In place of calculations or measurements, all entries below give a machine-learned model's estimate of what the named method would yield. Some random noise has been added.

For the F vacancy immediately neighbouring the V_Ca defect in CaF2 (Fm-3m), the ML-predicted HSE06 pair binding strength (energy by which the neutral pair lies below its separate neutral constituents) is about 6.39 eV.
For the defect-defect binding energy for Nb occupying one Ge site with the Ti-on-Ge substitution as its nearest neighbour in germanium (remark: all defects neutral), the ML-predicted HSE06 value is 0.4 eV.
As for one Au atom in an interstitial position held at the dopant-decorated vacancy Sb3V in silicon (remark: all defects neutral), the incremental interstitial binding energy with ML-predicted HSE06 comes out at 3.5 eV.
Within ML-predicted r2SCAN+rVV10, the separation energy per unit area (after relaxation, impurity kept on the side that minimizes the energy) for CoAl(110)/ZrO2(-111) (baddeleyite structure) with 10.5 atoms of O per square nanometre between film and substrate (remark: this method failed a lab check: a work of adhesion's change between two substrates) comes to 1.0 J/m².
